Task: estimate the ML-DFT (r2SCAN) result for amorphous Se74Y18Al8 oxide (remark: a learned potential made the glass).
Answer: predicted electronic gap counting tail states 3.32 eV

Q: What does ML-r2SCAN+rVV10 with HSE06 band edges give for fcc Co(100) on top of CuAlTe2(110) (remark: this method failed a lab check)?
A: The Schottky barrier to the conduction band is 1.27 eV.

Task: estimate the ML-r2SCAN+rVV10 result for Pt(110)/YBO3(100) (remark: this method failed a lab check).
Answer: work of separation (WoS) 1.55 J m⁻²

Q: What does ML-RPBE give for a Ni3Sn(0001) slab (space group P63/mmc)?
A: The N adsorption energy (RPBE) is 0.14 eV.

Q: What does ML-DFT (r2SCAN) give for a Ni3Cd gate on amorphous Al2O3 (remark: a learned potential made the glass)?
A: The rigid work of separation is 0.86 J m⁻².

Task: estimate the ML-r2SCAN with HSE06 band edges result for Nd at the Ba position (Nd_Ba) in BaAl2O4 (barium aluminum oxide) (space group Cmcm) (at the allowed chemical potentials that minimize its formation energy) (remark: further charges may be stable).
Answer: defect formation energy E^f for a mid-gap Fermi level -1.05 eV

Task: estimate the ML-r2SCAN+rVV10 with HSE06 band edges result for the CdF2(111) (fluorite type)/NiAl(110) interface.
Answer: Schottky barrier to the conduction band 0.18 eV

Task: estimate the ML-r2SCAN+rVV10 result for Ba3Te2Se (space group P-3m1) (remark: without LO-TO splitting).
Answer: top zone-centre optical mode 142 cm^-1

Q: What does ML-DFT (r2SCAN) give for Fe71Co20Nb9 glass (at.%) (remark: a learned potential made the glass; the modulus is about 15% above a fully relaxed glass's)?
A: The Young's modulus E is 151 GPa.

Task: estimate the ML-hybrid DFT (HSE06) result for TaNbPt2Ge2 (space group Pm).
Answer: predicted bandgap 1.28 eV

Task: estimate the ML-DFT (r2SCAN) result for olivine-type NaYGeO4.
Answer: high-frequency dielectric constant ε_∞ 3.04

Task: estimate the ML-r2SCAN+rVV10 result for GeO2–WO3 glass (84 mol% GeO2, 16 mol% WO3) (remark: a learned potential made the glass).
Answer: Young's modulus E 40.8 GPa